Surrogate-model predictions

orthorhombic perovskite-type lanthanum indate (100) with a cerium (001) overlayer by ML-estimated r²SCAN+rVV10 (remark: this method failed a lab check: a work of adhesion's change between two substrates) → interfacial cleavage energy 2.81 J m-2
tetragonal titanium trialuminide (001)/face-centered cubic platinum (111) by ML-estimated r²SCAN+rVV10 → work of separation (WoS) 5.13 J m-2
tetragonal molybdenum dioxide (100)/hexagonal ruthenium (0001) by ML-estimated r²SCAN+rVV10 → work of separation (WoS) 2.39 J m-2
lithiophosphate-type lithium phosphate (010) with a calcium (111) overlayer by ML-estimated r²SCAN+rVV10 (remark: this method failed a lab check: a work of adhesion's change between two substrates) → interfacial cleavage energy 0.59 J m-2
cubic strontium selenide (100)/cubic calcium sulfide (100) by ML-estimated r²SCAN+rVV10 → work of separation (WoS) 0.4 J m-2
Cmcm CrB(010) on Pnma BaCu2S2(100) by ML-estimated r²SCAN+rVV10 (remark: this method failed a lab check: work of separation) → work of separation (WoS) 3 J m-2
orthorhombic perovskite-type sodium tantalate (010) with a tungsten (110) overlayer by ML-estimated r²SCAN+rVV10 (remark: this method failed a lab check: a work of adhesion's change between two substrates) → interfacial cleavage energy 0.9 J m-2
Fm-3m PrH2(110) on Pnma LaGaO3(100) by ML-estimated r²SCAN+rVV10 (remark: this method failed a lab check: work of separation) → work of separation (WoS) 1.73 J m-2
Fm-3m Pd(111) on Pnnm CaCl2(110) by ML-estimated r²SCAN+rVV10 (remark: this method failed a lab check: work of separation) → work of separation (WoS) 0.63 J m-2
hexagonal Ta₄AlC₃ (0001)/TiAl3-type NbGa₃ (101) by ML-estimated r²SCAN+rVV10 → work of separation (WoS) 3.97 J m-2
cubic tantalum nitride (100)/orthorhombic BaAg₂ (011) by ML-estimated r²SCAN+rVV10 → work of separation (WoS) 1.08 J m-2
rutile-type iridium oxide (101)/tetragonal titanium trialuminide (101) by ML-estimated r²SCAN+rVV10 → work of separation (WoS) 4.9 J m-2